In0.0625Al0.9375P/Si0.1875Sn0.8125 on GaAs(001)
functional: ML-HSE06 + spin-orbit coupling
remark: this method failed a lab check
electron barrier from the first layer into the second: 0.2 eV

In0.3125Al0.6875As0.5625P0.4375/Zn0.875Mg0.125S on Ge(110)
functional: ML-HSE06 + spin-orbit coupling
remark: this method failed a lab check
electron barrier from the first layer into the second: -0.1 eV

Ge/In0.0625Al0.125Ga0.8125P0.875Sb0.125 heterostructure, coherently strained to (110)-oriented Si
functional: ML-HSE06 + spin-orbit coupling
remark: this method failed a lab check
electron barrier from the first layer into the second: 0.2 eV

AlGaSb (12.5% Al)/CdS heterostructure, coherently strained to (001)-oriented In0.5Ga0.5As
functional: ML-HSE06 + spin-orbit coupling
remark: this method failed a lab check
electron barrier from the first layer into the second: -0.8 eV

AlPSb (56.25% Sb)/AlGaAs (37.5% Al) heterostructure, coherently strained to (001)-oriented GaAs
functional: ML-HSE06 + spin-orbit coupling
remark: this method failed a lab check
electron barrier from the first layer into the second: 0.3 eV

HgCdSe (43.75% Hg)/InAsP (87.5% P) heterostructure, coherently strained to (110)-oriented InP
functional: ML-HSE06 + spin-orbit coupling
remark: this method failed a lab check
electron barrier from the first layer into the second: 0.7 eV

InGaAs (75% In)/AlGaSb (43.75% Al) heterostructure, coherently strained to (110)-oriented InP
functional: ML-HSE06 + spin-orbit coupling
remark: this method failed a lab check
electron barrier from the first layer into the second: 0.8 eV

In0.1875Ga0.8125As0.625Sb0.375/InGaAs (62.5% In) heterostructure, coherently strained to (110)-oriented InP
functional: ML-HSE06 + spin-orbit coupling
remark: this method failed a lab check
electron barrier from the first layer into the second: -0.3 eV

AlGaP (93.75% Al)/AlPSb (25% Sb) heterostructure, coherently strained to (001)-oriented GaAs
functional: ML-HSE06 + spin-orbit coupling
remark: this method failed a lab check
electron barrier from the first layer into the second: 0.2 eV

InPSb (37.5% Sb)/In0.1875Al0.8125As0.1875Sb0.8125 heterostructure, coherently strained to (001)-oriented GaSb
functional: ML-HSE06 + spin-orbit coupling
remark: this method failed a lab check
electron barrier from the first layer into the second: 1.0 eV

In0.125Ga0.875As0.5625P0.4375/Al0.25Ga0.75As0.5625Sb0.4375 heterostructure, coherently strained to (001)-oriented InP
functional: ML-HSE06 + spin-orbit coupling
remark: this method failed a lab check
electron barrier from the first layer into the second: 0.3 eV

ZnCdTe (6.25% Zn)/HgCdTe (12.5% Hg) heterostructure, coherently strained to (001)-oriented CdTe
functional: ML-HSE06 + spin-orbit coupling
remark: this method failed a lab check
electron barrier from the first layer into the second: -0.2 eV

HgMgSe (18.75% Hg)/AlGaAs (62.5% Al) heterostructure, coherently strained to (001)-oriented Hg0.1875Mg0.8125Se
functional: ML-HSE06 + spin-orbit coupling
remark: this method failed a lab check
electron barrier from the first layer into the second: 0.4 eV

Si0.25Ge0.75/AlAs on InP(001)
functional: ML-HSE06 + spin-orbit coupling
remark: this method failed a lab check
electron barrier from the first layer into the second: 0.3 eV

AlGaSb (31.25% Al)/InAsSb (6.25% Sb) heterostructure, coherently strained to (001)-oriented InP
functional: ML-HSE06 + spin-orbit coupling
remark: this method failed a lab check
electron barrier from the first layer into the second: -1.1 eV

In0.8125Ga0.1875As/InSb on CdSe0.6875Te0.3125(110)
functional: ML-HSE06 + spin-orbit coupling
remark: this method failed a lab check
electron barrier from the first layer into the second: 1.0 eV

In0.5Al0.5As/In0.375Al0.125Ga0.5As on InP(001)
functional: ML-HSE06 + spin-orbit coupling
remark: this method failed a lab check
electron barrier from the first layer into the second: -0.3 eV

MgS0.125Se0.625Te0.25/Al0.3125Ga0.6875As0.9375P0.0625 on Si0.95Ge0.05(001)
functional: ML-HSE06 + spin-orbit coupling
remark: this method failed a lab check
electron barrier from the first layer into the second: 0.1 eV

AlSb/MgSTe (75% Te) heterostructure, coherently strained to (001)-oriented Al0.5625Ga0.4375Sb
functional: ML-HSE06 + spin-orbit coupling
remark: this method failed a lab check
electron barrier from the first layer into the second: -0.1 eV

ZnO/AlGaN (75% Al) heterostructure, coherently strained to (10−10)-oriented Al0.375Ga0.625N
functional: ML-HSE06 + spin-orbit coupling
remark: this method failed a lab check
electron barrier from the first layer into the second: 1.2 eV

AlGaP (81.25% Al)/InAlP (37.5% In) heterostructure, coherently strained to (001)-oriented GaP
functional: ML-HSE06 + spin-orbit coupling
remark: this method failed a lab check
electron barrier from the first layer into the second: 0.0 eV

Hg0.3125Mg0.6875S0.625Te0.375/AlAs heterostructure, coherently strained to (001)-oriented GaSb
functional: ML-HSE06 + spin-orbit coupling
remark: this method failed a lab check
electron barrier from the first layer into the second: 0.3 eV

AlAsSb (25% Sb)/In0.1875Al0.8125As0.625Sb0.375 heterostructure, coherently strained to (001)-oriented AlP0.875Sb0.125
functional: ML-HSE06 + spin-orbit coupling
remark: this method failed a lab check
electron barrier from the first layer into the second: 0.0 eV

InAsP (25% P)/InAlAs (6.25% In) heterostructure, coherently strained to (001)-oriented Zn0.25Cd0.75Se
functional: ML-HSE06 + spin-orbit coupling
remark: this method failed a lab check
electron barrier from the first layer into the second: 0.7 eV